Approximate values from a learned model for possibly hypothetical materials

crystal & symmetry & system & method & remark & result \\
\hline
cubic GaCu2Ge & Fm-3m & (110) face & ML-RPBE & - & adsorption energy of N by RPBE 0.98 eV \\
orthorhombic Zn5CuLa2 & Cmcm & (101) face & ML-RPBE & - & adsorption energy of C by RPBE 2.38 eV \\
trigonal AgY2KO4 & P-3m1 & (11-22) face & ML-r2SCAN meta-GGA & - & surface energy 0.92 J/m² \\
tetragonal FeCu2GdBa2O8 & P4/mbm & - & ML-r2SCAN+U & - & estimated band gap 0.00 eV \\
BaBi2Nb2O9 & Cmc21 & (103) surface & ML-r2SCAN meta-GGA & - & surface energy 0.86 J/m² \\
Ni(001) in contact with Ta2O5(100) (B-type pentoxide structure) & - & - & ML-r2SCAN+rVV10 with HSE06 band edges & - & electron barrier 0.99 eV \\
Mg2Al2GaCoSn3 & P3m1 & - & ML-r2SCAN meta-GGA & - & estimated band gap 0.00 eV \\
ScGaTe2 & R-3m & - & ML-HSE06 hybrid DFT & - & estimated band gap 0.04 eV \\
cubic K2LiFeC6N6 & Fm-3m & - & ML-HSE06 hybrid DFT & - & electronic permittivity 2.37 \\
trigonal MoMgLiF6 & P-31c & - & ML-HSE06 hybrid DFT & - & estimated band gap 4.85 eV \\
orthorhombic Sr5C3 & Cmcm & - & ML-r2SCAN+rVV10 & - & shear modulus 11.9 GPa \\
monoclinic Hf4AgLaBa2O12 & Pm & - & ML-PBE0 & - & formation energy -3.29 eV per atom \\
Ba2In2AlPd3 & Pmmm & - & ML-r2SCAN meta-GGA & - & estimated band gap 0.00 eV \\
orthorhombic ZrCoTlSe3 & Pmm2 & - & ML-r2SCAN meta-GGA & without LO-TO splitting & highest zone-center phonon 258 cm⁻¹ \\
Fe(110) in contact with HfGeO4(001) (scheelite structure) & - & - & ML-r2SCAN+rVV10 with HSE06 band edges & - & electron barrier 2.04 eV \\
monoclinic In2SiTe5 & C2 & - & ML-r2SCAN+rVV10 & - & estimated band gap 0.98 eV \\
In0.5Ga0.5P/Si0.6875Ge0.3125 heterojunction, pseudomorphic on GaAs(110) & - & - & ML-HSE06+SOC & this method failed a lab check & electron barrier from the first layer into the second -0.41 eV \\
BaWO4(001) deposited on Cu2ZnSnSe4(100) & - & - & ML-r2SCAN+rVV10 & this method failed a lab check & work of separation 0.32 J/m² \\
tetragonal CuPrOTe & P4/nmm & - & ML-r2SCAN meta-GGA & - & static dielectric constant 17.8 \\
Sr3PbTe4 & R-3m & Li on Sr's site & ML-r2SCAN+rVV10 with HSE06 band edges & further charges may be stable & transition level above valence band (0/-1) 0.11 eV \\
trigonal Bi4As2S3 & P-3m1 & H interstitial & an ML model of the study of a defect (r2SCAN+rVV10, against HSE06's band edges) & further charges may be stable & defect's formation energy in mid-gap, under the growth that favours it 0.52 eV \\
Sc(Ag2PO4)3 & R3c & - & ML-r2SCAN meta-GGA & - & electron effective mass 0.52 electron masses \\
La3S4 contact on Ga2AsP(001) & - & - & ML-r2SCAN with HSE06 band edges & this method failed a lab check & electron barrier 0.86 eV \\
Sr3In2P4 & Pnnm & Nb on In's site & ML-HSE06 hybrid DFT & further charges may be stable & transition level above valence band (+1/0) 0.93 eV \\
BaMg2As2 & P-3m1 & As vacancy & ML-DD-RSH-CAM & further charges may be stable & transition level above valence band (+1/0) 1.86 eV \\
Y3Zr4Cr3Cd2Ge3 & R-3m & - & ML-r2SCAN meta-GGA & - & formation energy -0.40 eV per atom \\
cubic Ta4AlCuS8 & F-43m & - & ML-r2SCAN meta-GGA & - & shear modulus 51 GPa \\
vivianite-type Mg3(PO4)2·8H2O & - & - & ML-HSE06 hybrid DFT & - & estimated band gap 7.05 eV \\
W(110) in contact with KBr(110) (rock salt structure) & - & - & ML-r2SCAN+rVV10 & this method failed a lab check & work of separation 0.56 J/m² \\
orthorhombic Co3Y2SmB3 & C2221 & - & ML-r2SCAN meta-GGA & - & plasma energy in r2SCAN 2.24 eV \\
orthorhombic ScMg3S4 & Cmmm & - & ML-r2SCAN meta-GGA & - & bulk modulus 82 GPa \\
orthorhombic Sn6NiLu2 & Cmmm & - & ML-r2SCAN meta-GGA & - & phonon-limited resistivity at 300 K 16.6 μΩ cm \\